Surrogate-model predictions

## Fd-3m MgSc2S4(100) on P43212 SiO2(001)
estimated r²SCAN+rVV10 results
work per unit area to separate the interface into two free surfaces: 2.79 J/m2

## rhombohedral Bi(011̄2) on a tetragonal Zr₂Ni(110) substrate
estimated r²SCAN+rVV10 results
work per unit area to separate the interface into two free surfaces: 2.46 J/m2

## Cmcm ZrSi2(001) on Fdd2 Y3Ge5(010)
estimated r²SCAN+rVV10 results
work per unit area to separate the interface into two free surfaces: 1.85 J/m2

## cubic Cu(100) on a cubic V(110) substrate
estimated r²SCAN+rVV10 results
work per unit area to separate the interface into two free surfaces: 4.49 J/m2

## P63/mmc Ti2AlN(0001) on Pm-3m ScAl3(110)
estimated r²SCAN+rVV10 results
work per unit area to separate the interface into two free surfaces: 3.63 J/m2

## hexagonal MoC(112̄0) on an orthorhombic YScO₃(100) substrate
estimated r²SCAN+rVV10 results
remark: this method failed a lab check: work of separation
work per unit area to separate the interface into two free surfaces: 1.58 J/m2

## hexagonal Cd(0001) on a monoclinic GdNbO₄(110) substrate
estimated r²SCAN+rVV10 results
remark: this method failed a lab check: work of separation
work per unit area to separate the interface into two free surfaces: 0.4 J/m2

## Cmmm CdUO4(010) on Pnma Ca2GeO4(100)
estimated r²SCAN+rVV10 results
work per unit area to separate the interface into two free surfaces: 0.55 J/m2

## tetragonal Sr₃Ti₂O₇(001) on an orthorhombic BiCuS₂(001) substrate
estimated r²SCAN+rVV10 results
work per unit area to separate the interface into two free surfaces: 0.51 J/m2

## monoclinic TaAs₂(201̄) on a hexagonal Er(101̄1) substrate
estimated r²SCAN+rVV10 results
work per unit area to separate the interface into two free surfaces: 3.35 J/m2

## cubic Nb₃Au(110) on a hexagonal YCu₅(101̄0) substrate
estimated r²SCAN+rVV10 results
work per unit area to separate the interface into two free surfaces: 3.5 J/m2

## Fm-3m LaSb(100) on P42/mnm MgF2(100)
estimated r²SCAN+rVV10 results
remark: this method failed a lab check: work of separation
work per unit area to separate the interface into two free surfaces: 0.73 J/m2